Machine-learning estimates for known or invented materials:

[ML-DFT (r2SCAN)] Mg7B10C2 in No. 166, (0001) slab: E_vac − EF = 4.15 eV
[ML-DFT (r2SCAN)] V5N2 in No. 12, (010) slab: E_vac − EF = 3.66 eV
[ML-DFT (r2SCAN)] Os3Rh in No. 225, (331) slab: E_vac − EF = 4.94 eV
[ML-DFT (r2SCAN)] Y4NiZn3 in No. 123, (001) slab: E_vac − EF = 3.81 eV
[ML-DFT (r2SCAN)] YSc2Ag in No. 71, (013) slab: E_vac − EF = 3.18 eV
[ML-DFT (r2SCAN)] NbZn2 in No. 157, (0001) slab: E_vac − EF = 4.48 eV
[ML-DFT (r2SCAN)] HoHfSiHgMo in R-3m, (10-17) surface: E_vac − EF = 3.78 eV
[ML-DFT (r2SCAN)] ScPtBi in No. 187, (11-22) slab: E_vac − EF = 3.85 eV